lead telluride (100)/KPrO2(10-14) stack
functional: ML-r2SCAN+rVV10 with HSE06 band edges
remark: 4f levels left out
valence band step from KPrO2 to PbTe: 1.60 eV

zinc germanium nitride (010)/InSbSe3(001) [Pnma] stack
functional: ML-r2SCAN+rVV10 with HSE06 band edges
valence band step from InSbSe3 to ZnGeN2: -0.62 eV

YCuS2(100)/gallium arsenide (110) stack
functional: ML-r2SCAN+rVV10 with HSE06 band edges
valence band step from GaAs to YCuS2: -1.20 eV

InGaN2(100) [wurtzite (11-20)]/Ho2O2Se(01-11) stack
functional: ML-r2SCAN+rVV10 with HSE06 band edges
remark: 4f levels left out
valence band step from Ho2O2Se to InGaN2: -0.32 eV

xenon(100)/CaPtO3(010) stack
functional: ML-r2SCAN+rVV10 with HSE06 band edges
valence band step from CaPtO3 to Xe: -3.88 eV

cubic hafnium oxide (110)/CaHgZr2O6(21-34) [R-3] stack, coincidence cell 2
functional: ML-r2SCAN+rVV10 with HSE06 band edges
valence band step from CaHgZr2O6 to HfO2: -0.01 eV

sodium selenide (111)/silicon(111) stack, coincidence cell 3
functional: ML-r2SCAN+rVV10 with HSE06 band edges
valence band step from Si to Na2Se: -1.72 eV

Fd-3m ZnFe2O4(100) on Pm-3m BaSnTe3(100), fit 3
functional: ML-r2SCAN+rVV10 with HSE06 band edges
valence band step from BaSnTe3 to ZnFe2O4: -1.86 eV

Pnma YAlO3(100) on Fm-3m SrO(100)
functional: ML-r2SCAN+rVV10 with HSE06 band edges
valence band step from SrO to YAlO3: -1.41 eV

LaCuO2(11-20)/germanium(111) stack
functional: ML-r2SCAN+rVV10 with HSE06 band edges
valence band step from Ge to LaCuO2: -2.07 eV

lithium chloride (100)/germanium(111) stack, coincidence cell 2
functional: ML-r2SCAN+rVV10 with HSE06 band edges
valence band step from Ge to LiCl: -3.67 eV

yttrium sulfide (10-1)/indium phosphide (111)B stack
functional: ML-r2SCAN+rVV10 with HSE06 band edges
valence band step from InP to Y2S3: -1.00 eV

I41/amd CaCrO4(101) on Ibam SiSe2(010)
functional: ML-r2SCAN+rVV10 with HSE06 band edges
valence band step from SiSe2 to CaCrO4: -0.69 eV

rubidium oxide (110)/hexagonal gallium nitride (11-20) stack
functional: ML-r2SCAN+rVV10 with HSE06 band edges
valence band step from GaN to Rb2O: 0.30 eV

barium stannate (110)/hexagonal molybdenum disulfide (0001) stack
functional: ML-r2SCAN+rVV10 with HSE06 band edges
valence band step from MoS2 to BaSnO3: -2.01 eV

zirconium molybdate (001)/RbYS2(10-14) stack
functional: ML-r2SCAN+rVV10 with HSE06 band edges
valence band step from RbYS2 to ZrMo2O8: -2.94 eV

sodium magnesium fluoride (010)/c-BN(110) stack
functional: ML-r2SCAN+rVV10 with HSE06 band edges
valence band step from BN to NaMgF3: -3.63 eV

gallium arsenide (110)/magnesium fluoride (100) stack
functional: ML-r2SCAN+rVV10 with HSE06 band edges
valence band step from MgF2 to GaAs: 6.54 eV

P63mc BeO(10-10) on P-4m2 CdZnTe2(100) [zincblende (110)]
functional: ML-r2SCAN+rVV10 with HSE06 band edges
valence band step from CdZnTe2 to BeO: -3.29 eV

calcium peroxide (001)/silver sulfate (001) stack
functional: ML-r2SCAN+rVV10 with HSE06 band edges
valence band step from Ag2SO4 to CaO2: -0.04 eV

P42/mnm ZnF2(100) on Cmc21 Bi2SiO5(100)
functional: ML-r2SCAN+rVV10 with HSE06 band edges
valence band step from Bi2SiO5 to ZnF2: -1.48 eV

P-4m2 AlGaAs2(112) [zincblende (110)] on Pbam Ca2SnO4(010)
functional: ML-r2SCAN+rVV10 with HSE06 band edges
valence band step from Ca2SnO4 to AlGaAs2: 2.71 eV

beryllium fluoride (10-10)/Ba2ZnAs2(010) stack, coincidence cell 2
functional: ML-r2SCAN+rVV10 with HSE06 band edges
valence band step from Ba2ZnAs2 to BeF2: -7.08 eV

lead chlorofluoride (001)/hexagonal boron nitride (0001) stack
functional: ML-r2SCAN+rVV10 with HSE06 band edges
valence band step from BN to PbClF: -1.44 eV

silica(100) [P41212]/yttrium orthoaluminate (100) stack, coincidence cell 2
functional: ML-r2SCAN+rVV10 with HSE06 band edges
valence band step from YAlO3 to SiO2: -0.90 eV

zirconium triselenide (001)/Ba2Bi2O5(100) stack
functional: ML-r2SCAN+rVV10 with HSE06 band edges
valence band step from Ba2Bi2O5 to ZrSe3: 0.33 eV

scandium oxysulfide (0001)/Sm2O2Se(01-11) stack
functional: ML-r2SCAN+rVV10 with HSE06 band edges
remark: 4f levels left out
valence band step from Sm2O2Se to Sc2O2S: -0.52 eV

P4/nmm BiOBr(001) on Pm-3m KMnF3(100)
functional: ML-r2SCAN+rVV10 with HSE06 band edges
valence band step from KMnF3 to BiOBr: -1.86 eV

ferroelectric orthorhombic hafnium oxide (110)/zirconium germanate (001) stack
functional: ML-r2SCAN+rVV10 with HSE06 band edges
valence band step from ZrGeO4 to HfO2: 0.70 eV

InGaO3(0001)/zinc chromite (110) stack
functional: ML-r2SCAN+rVV10 with HSE06 band edges
valence band step from ZnCr2O4 to InGaO3: -1.53 eV

Ba2ZrO4(110)/titanium dioxide (110) [P42/mnm] stack, coincidence cell 4
functional: ML-r2SCAN+rVV10 with HSE06 band edges
valence band step from TiO2 to Ba2ZrO4: 0.20 eV

rubidium telluride (111)/BaAgP(0001) stack
functional: ML-r2SCAN+rVV10 with HSE06 band edges
valence band step from BaAgP to Rb2Te: -2.26 eV